crystal	space group	system	theory	remark	result
orthorhombic Cu2GeAl	Pmn2_1	-	ML-r²SCAN	-	resistivity ρ at 300 K 10.1 uOhm cm
CuGeSbTe	R-3m	(10-14) surface	ML-r2SCAN+rVV10	-	specific surface energy 0.49 J/m2
crystalline Zr on amorphous ZrO2 with 4.5 O/nm² between them	-	-	ML-r²SCAN	a learned potential made the glass; this method failed a lab check	effective work function (EWF) 3.48 eV
orthorhombic MgNaBr3	Pnma	-	ML-r²SCAN	-	ε∞ (r2SCAN) 3.19
rhombohedral TlScF6	R-3	-	ML-HSE06	-	predicted energy band gap 5.87 eV
a-Hf21Ti10.9Zr5.6O37.5N25	-	-	ML-r2SCAN+rVV10	a learned potential made the glass	per-atom formation energy -2.80 eV/atom
tetragonal InCuSiS4	I-4	Sn_In	ML-r2SCAN with HSE06 band edges	further charges may be stable	(0/−) level relative to the valence band maximum 1.84 eV
trigonal Cr5Sb2N3	P3m1	-	ML-r²SCAN	without LO-TO splitting	highest Γ-point phonon frequency 574 cm^-1